Surrogate-model predictions for known or invented materials (not first-principles results).

We ran ML-r2SCAN with HSE06 band edges on a Se(Sc) center in ScAgSe2 [Cm, #8] (remark: further charges may be stable) and found that its transition level below conduction band (+1/0) is 1.2 eV.
We ran ML-DFT-r2SCAN on Cr6TaSb [Pm-3, #200] and found that its mean interband ε2 from 800 to 2500 nm is 45.